Surrogate-model predictions for possibly hypothetical materials:

With ML-r2SCAN meta-GGA, we obtain for Ca2La3Zn10In3Sn2 in P-6 a Poisson's coefficient ν of 0.25.
With ML-r2SCAN meta-GGA, we obtain for HfGa2Co2Si2 in P-42_1m a Poisson's coefficient ν of 0.28.
With ML-r2SCAN meta-GGA, we obtain for La2MgPd4V in R-3m a Poisson's coefficient ν of 0.38.
With ML-r2SCAN meta-GGA, we obtain for SrZn2WN4 in I-42m a Poisson's coefficient ν of 0.32.